Machine-learning estimates, not calculations

Formula	Functional	Remark	Work of separation W_sep [J/m²]
Sn(100) on LaAlO3(10−10) (rhombohedral perovskite type)	surrogate r2SCAN+rVV10	this method failed a lab check: a work of adhesion's change between two substrates	0.69
cubic Li3Sb(111)/hexagonal BaAgP(11-20) junction	surrogate r2SCAN+rVV10	-	0.93
P63/mmc C(0001) on Pm-3m Ti3AlN(100)	surrogate r2SCAN+rVV10	-	0.78
cubic RbCaF3(100)/cubic ScPdSb(110) junction	surrogate r2SCAN+rVV10	-	0.9
hexagonal Ta2AlC(0001)/tetragonal CaMoO4(101) junction	surrogate r2SCAN+rVV10	this method failed a lab check: work of separation	1.66
fcc Cu(110)/SiO2(100) [P4_12_12] junction	surrogate r2SCAN+rVV10	this method failed a lab check: work of separation	2.14
cementite-type Cr3C(001)/fcc Cu(100) junction	surrogate r2SCAN+rVV10	-	4.22
hexagonal Nb2GaC(0001)/trigonal PtSe2(0001) junction	surrogate r2SCAN+rVV10	-	2.39
hexagonal WC(11-20)/B1 KI(100) junction	surrogate r2SCAN+rVV10	this method failed a lab check: work of separation	0.75
trigonal Ti2O(01-11)/hexagonal MoC(10-10) junction	surrogate r2SCAN+rVV10	-	5.29
C40 NbGe2(10-10)/cubic TiN(100) junction	surrogate r2SCAN+rVV10	-	1.73
P-3m1 Ta2C(01-11) on Fd-3m ZrW2(110)	surrogate r2SCAN+rVV10	-	4.36
α-W(110)/fluorite-type DyH2(110) junction	surrogate r2SCAN+rVV10	-	2.6
B2 ErMg(100)/hexagonal Ta2GaC(0001) junction	surrogate r2SCAN+rVV10	-	3.4
orthorhombic CuTe(001)/cubic LaCd(100) junction	surrogate r2SCAN+rVV10	-	1.82
La(001) on Hf-terminated HfB2(0001) (aluminium diboride type)	surrogate r2SCAN+rVV10	this method has passed no lab check, and failed one on pairs that react	2.6